Within ML-DFT (r2SCAN), F9 Hg2 Mg1 Rb3 [C2/c, #15] is found to have a conduction-band effective mass of 0.61 m₀.
F_{O} in Mg1 O4 W1 [P2/c, #13] (growth conditions most conducive to defect formation) was studied in ML-r2SCAN with HSE06 band edges (remark: further charges may be stable), where its midgap formation energy equals -0.51 eV.